amorphous Si-B-Li-O (cation ratio Si:B:Li = 50:39:11) | ML-r2SCAN with HSE06's shift (remark: a learned potential made the glass; this method failed a lab check) | predicted optical band gap (Tauc) 7.77 eV
Bi₂MoO₆(201̄) surface (space group C2/m), from the bulk band edges | ML-r²SCAN | ionization potential 6.95 eV
Li3Sc5W12Si16 (space group P1) | ML-GGA-PBEsol | predicted band gap E_g 0.00 eV
Cs₄Ca₄BrNCl₈ (space group R3̄m) | ML-r²SCAN | ε(0) 7.7
Au in Cu at 650 K | ML-r²SCAN | free energy of solute segregation to grain boundaries -0.33 eV
ScPdCrPt (space group F-43m) | ML-r2SCAN, quasi-harmonic to first order | α_V/3 at 300 K (r2SCAN) 12.4 ppm/°C
FeOF (iron(III) oxyfluoride) (space group P2₁/c), at T = 300 K | ML-r²SCAN | isotopically pure lattice thermal conductivity 7.6 W/mK
Ca₆Ga₂Al₄O₁₅ (space group C2), Cl_O center | ML-r2SCAN with HSE06 band edges (remark: further charges may be stable) | transition level ε(0/1+) measured from the VBM 4.73 eV
Ga₄SnAs₂Te (space group I4̄) | ML-HSE | ΔH_f -0.29 eV atom⁻¹
P63/mmc MoS2(0001) on I-42d CuGaS2(110) | ML-r2SCAN+rVV10 (remark: this method failed a lab check) | W_sep 0.27 J/m^2
Cs2RuI6 (space group Fm-3m) | ML-r2SCAN+rVV10 | effective hole mass 2.00 m₀
AuRh₂Te₄(110) surface (space group C2/m) | ML-r²SCAN | work function φ 4.90 eV
NaAsS₂(101̄1) surface (space group R3̄) | ML-r²SCAN | ionization potential 5.39 eV
RaNbF₇ (space group P2₁/m) | ML-r2SCAN+rVV10 | shear modulus μ 20.5 GPa
amorphous C78H22 at 2.246 g/cm³ | ML-r2SCAN+rVV10 (remark: a learned potential made the glass) | elastic modulus 268 GPa
InGa7Cu4Sb4Te7O (space group P1) | ML-r2SCAN+rVV10 | Tr(κ_L)/3 of the isotopically pure material at 300 K (BTE, r2SCAN functional) 4.3 W/mK
K₂OsCl₄F₂ (space group I4/mmm) | ML-r2SCAN+rVV10 | electron effective mass 23.1 m₀
VCoIrAl (space group F4̄3m), interstitial iridium (Irᵢ) diffusion, path: the easiest | ML-r2SCAN on a learned potential's paths | migration barrier E_m 0.90 eV
MoTe₂ monolayer in contact with HfTe₂ | ML-r2SCAN+rVV10 with HSE06 band edges (remark: this method failed a lab check) | barrier height Φ_Bn 1.10 eV
Li₅Nb₂N₅ (space group C2/m) | ML-r²SCAN | effective hole mass 0.99 m₀
NbTeAtBr₂(11̄0) surface (space group P1̄) | ML-r2SCAN+rVV10 | surface energy per unit area 0.17 J/m^2
Lu2Mo3O12 (space group Pbcn), Lu and Mo on each other's sites, charge: 0 | ML-r²SCAN | antisite pair formation energy (nearby sites) 5.62 eV
interface of Al₀.₂₅Ga₀.₇₅As₀.₈₇₅Sb₀.₁₂₅ with ZnTe₀.₇₅S₀.₂₅ on a (110) GaAs substrate | ML-HSE06+SOC (remark: this method failed a lab check) | E_v(Al₀.₂₅Ga₀.₇₅As₀.₈₇₅Sb₀.₁₂₅) - E_v(ZnS₀.₂₅Te₀.₇₅) 0.11 eV
amorphous In₃₈.₉Si₄Nb₁.₃O₂₇.₉N₂₇.₉ | ML-r2SCAN+rVV10 (remark: a learned potential made the glass) | mass density 6.51 g/cm^3